Output of a DFT surrogate for real and hypothetical materials (not simulated directly).

ML-r2SCAN run on ZnAg11Ca [No. 12] finished: volume = 19 Å³ per atom
ML-r2SCAN run on Sc6Te3Se2S [No. 12] finished: permittivity at 633 nm (ε1) = 0
ML-r2SCAN run on Co2CuGe3 [P63cm], neutral Co vacancy, Co-rich finished: unrelaxed formation energy = 0.9 eV
ML-r2SCAN run on NaPN2 [No. 122], at T = 300 K finished: frequency below which heat is carried (50%) = 106 cm-1
ML-r²SCAN with HSE06's shift run on amorphous Te41C37H22 at 2.085 g/cm³ (remark: a learned potential made the glass; this method failed a lab check) finished: refractive index at 633 nm = 2.7
ML-r²SCAN+rVV10 run on Cd3MgY8Se16 [No. 115] finished: electron density of states mass = 0.3 m_e
ML-r²SCAN+rVV10 shifted to the HSE06 gap run on Y2CdH16C16O4 [C2/c] finished: direct absorption at 589 nm = 0 per μm
ML-r²SCAN+rVV10 run on KLaSe [No. 129] finished: absorption of a small sphere in water (700 to 1350 nm) = 18 μm²/μm³